Surrogate-model predictions

Al(001) on VN(110) (rock salt structure); ML-estimated r2SCAN+rVV10 (remark: this method has passed no lab check, and failed one on pairs that react); ideal work of separation: 2.7 J/m²
R-3 In6WO12(0001)/P63/mmc MoTe2(0001); ML-estimated r2SCAN+rVV10; ideal work of separation: 0.44 J/m²
Fm-3m Pb(100)/Fdd2 Y3Ge5(011); ML-estimated r2SCAN+rVV10; ideal work of separation: 1.09 J/m²
R-3m RbLuO2(10-14)/R-3m NaTmS2(0001); ML-estimated r2SCAN+rVV10; ideal work of separation: 0.78 J/m²
Pnma Ir2Si(001)/Aem2 Bi2TeO5(100); ML-estimated r2SCAN+rVV10 (remark: this method failed a lab check: work of separation); ideal work of separation: 1.07 J/m²
P4/nmm InBi(001)/Fd-3m C(100); ML-estimated r2SCAN+rVV10 (remark: this method failed a lab check: work of separation); ideal work of separation: 1.19 J/m²
Pnma SrRuO3(010)/Pm-3m KZnF3(100); ML-estimated r2SCAN+rVV10 (remark: this method failed a lab check: work of separation); ideal work of separation: 2.16 J/m²
Pm-3m Ti3AlN(100)/Pm-3m MgAg(100); ML-estimated r2SCAN+rVV10; ideal work of separation: 2.24 J/m²
KCl(110)–Mg(0001) interface; ML-estimated r2SCAN+rVV10 (remark: this method failed a lab check: a work of adhesion's change between two substrates); ideal work of separation: 0.29 J/m²
P213 RhSi(110)/Pnma GdScO3(001); ML-estimated r2SCAN+rVV10 (remark: this method failed a lab check: work of separation); ideal work of separation: 1.75 J/m²
C2/m TaSb2(10-1)/I4/mmm In(110); ML-estimated r2SCAN+rVV10; ideal work of separation: 0.99 J/m²
Fd-3m LuIr2(100) on Pm-3m LaSn3(100); ML-estimated r2SCAN+rVV10; ideal work of separation: 2.89 J/m²
Im-3m K(110)/P42/mnm TaO2(110); ML-estimated r2SCAN+rVV10; ideal work of separation: 0.92 J/m²
Pm-3m Ti3AlC(100)/Cmcm LaRh(001); ML-estimated r2SCAN+rVV10; ideal work of separation: 2.64 J/m²
Pm-3n V3Sn(111)/P-3m1 TiSe2(0001); ML-estimated r2SCAN+rVV10; ideal work of separation: 2.06 J/m²
Cmce Ga(001)/Fm-3m Pt(110); ML-estimated r2SCAN+rVV10; ideal work of separation: 4.25 J/m²
P63/mmc Tc(0001)/Im-3m Mo(111); ML-estimated r2SCAN+rVV10; ideal work of separation: 4.6 J/m²
Pm-3m Ni3Ge(110)/R-3m BaTiF6(01-12); ML-estimated r2SCAN+rVV10 (remark: this method failed a lab check: work of separation); ideal work of separation: 0.81 J/m²
Fm-3m Al(110)/P-3m1 PdTe2(0001); ML-estimated r2SCAN+rVV10; ideal work of separation: 1.08 J/m²
R-3 MgPdF6(0001)/R-3c Fe2O3(0001); ML-estimated r2SCAN+rVV10; ideal work of separation: 1.25 J/m²
Pm-3m RuAl(111) on P-6m2 WN(0001); ML-estimated r2SCAN+rVV10; ideal work of separation: 5.91 J/m²
Fd-3m SrPd2(110)/Pbam Ca2SnO4(101); ML-estimated r2SCAN+rVV10 (remark: this method failed a lab check: work of separation); ideal work of separation: 1.53 J/m²
P-6m2 WC(10-10)/R-3m RbDyS2(0001); ML-estimated r2SCAN+rVV10 (remark: this method failed a lab check: work of separation); ideal work of separation: 0.39 J/m²
P4/mmm NbRu(111)/P4/mmm MnPt(110); ML-estimated r2SCAN+rVV10; ideal work of separation: 4.08 J/m²